1. a-Co80Fe12Si8: ML-DFT (r2SCAN) (remark: a learned potential made the glass; the modulus is about 15% above a fully relaxed glass's) Young's modulus 161 GPa
2. melt-quenched amorphous In41Si17Se42: ML-r2SCAN+rVV10 (remark: a learned potential made the glass) Young's modulus 33.8 GPa
3. melt-quenched amorphous (SiO2)0.758(P2O5)0.155(In2O3)0.087: ML-r2SCAN+rVV10 (remark: a learned potential made the glass) Young's modulus 60 GPa
4. melt-quenched amorphous (Ta2O5)0.838(Al2O3)0.067(HfO2)0.095: ML-r2SCAN+rVV10 (remark: a learned potential made the glass) Young's modulus 93 GPa
5. melt-quenched amorphous (Bi2O3)0.37(GeO2)0.479(ZrO2)0.151: ML-r2SCAN+rVV10 (remark: a learned potential made the glass) Young's modulus 57 GPa
6. melt-quenched amorphous Ga31Sb3Se66: ML-r2SCAN+rVV10 (remark: a learned potential made the glass) Young's modulus 26.2 GPa
7. amorphous Al51Ba49 oxide: ML-r2SCAN+rVV10 (remark: a learned potential made the glass) Young's modulus 61 GPa
8. amorphous S19Se81: ML-r2SCAN+rVV10 (remark: a learned potential made the glass) Young's modulus 10.9 GPa
9. amorphous Sn27Ge5Se68: ML-r2SCAN+rVV10 (remark: a learned potential made the glass) Young's modulus 21.3 GPa
10. amorphous P2O5-HfO2 (molar ratio 35.1:64.9): ML-r2SCAN+rVV10 (remark: a learned potential made the glass) Young's modulus 75 GPa
11. melt-quenched amorphous La16Sb21Te63: ML-r2SCAN+rVV10 (remark: a learned potential made the glass) Young's modulus 25.1 GPa
12. melt-quenched amorphous (Nb2O5)0.389(TiO2)0.417(WO3)0.153(SiO2)0.042: ML-r2SCAN+rVV10 (remark: a learned potential made the glass) Young's modulus 70 GPa
13. melt-quenched amorphous (PbO)0.533(La2O3)0.183(SiO2)0.284: ML-r2SCAN+rVV10 (remark: a learned potential made the glass) Young's modulus 46.6 GPa
14. a-La77Ti15Si8: ML-DFT (r2SCAN) (remark: a learned potential made the glass; the modulus is about 15% above a fully relaxed glass's) Young's modulus 31.4 GPa
15. amorphous Si96N4 oxynitride with 83% N: ML-r2SCAN+rVV10 (remark: a learned potential made the glass) Young's modulus 235 GPa
16. amorphous Zr97Al3 oxynitride with 35% N: ML-r2SCAN+rVV10 (remark: a learned potential made the glass) Young's modulus 150 GPa
17. melt-quenched amorphous (Ta2O5)0.323(TiO2)0.496(Nb2O5)0.18: ML-r2SCAN+rVV10 (remark: a learned potential made the glass) Young's modulus 91 GPa
18. amorphous Hf88Ge12 oxynitride with 63% N: ML-r2SCAN+rVV10 (remark: a learned potential made the glass) Young's modulus 162 GPa
19. amorphous S22Sb6Se72: ML-r2SCAN+rVV10 (remark: a learned potential made the glass) Young's modulus 11.7 GPa
20. melt-quenched amorphous (SnO2)0.817(Ga2O3)0.136(In2O3)0.047: ML-r2SCAN+rVV10 (remark: a learned potential made the glass) Young's modulus 129 GPa
21. amorphous Al57Sb12Se31: ML-r2SCAN+rVV10 (remark: a learned potential made the glass) Young's modulus 60 GPa
22. amorphous Ge35Ag17Te48: ML-r2SCAN+rVV10 (remark: a learned potential made the glass) Young's modulus 33.6 GPa
23. melt-quenched amorphous Si0.5Al0.4Sc0.1O0.7N0.7: ML-r2SCAN+rVV10 (remark: a learned potential made the glass) Young's modulus 174 GPa
24. amorphous Si0.87Al0.08B0.05O0.77N0.77: ML-r2SCAN+rVV10 (remark: a learned potential made the glass) Young's modulus 161 GPa